These calculated values have been blurred a little, so none is exact.

If you need the conduction band step from GaGeTe to MoSSe for a bilayer with MoSSe on top of GaGeTe, approximate r2SCAN+rVV10 with HSE06 band edges gives 0.06 eV.
Estimated conduction band step from WSSe to ZrSeS for a bilayer with ZrSeS on top of WSSe (approximate r2SCAN+rVV10 with HSE06 band edges): -1.7 eV.
[approximate r2SCAN+rVV10 with HSE06 band edges] The conduction band step from BiI3 to CdI2 for a bilayer with CdI2 on top of BiI3 is 1.0 eV.
For a bilayer with MoTeS on top of MoxW1−xTe2 (x = 0.75), the conduction band step from Mo0.75W0.25Te2 to MoTeS expected from approximate r2SCAN+rVV10 with HSE06 band edges is about -1.1 eV.
For a bilayer with PtTeS on top of CdPSe3, we find the approximate r2SCAN+rVV10 with HSE06 band edges conduction band step from CdPSe3 to PtTeS to be -1.34 eV.
Next is PtTeS on MoSeS, where approximate r2SCAN+rVV10 with HSE06 band edges puts the conduction band step from MoSeS to PtTeS at -0.7 eV.
At the approximate r2SCAN+rVV10 with HSE06 band edges level, the conduction band step from WSeTe to SnS2 for SnS2 on WSeTe (remark: unreliable, as it has next to no gap) is about -1.56 eV.
The approximate r2SCAN+rVV10 with HSE06 band edges result for the conduction band step from HfSeS to Bi2Te2Se of Bi2Te2Se on HfSeS is about -0.22 eV.
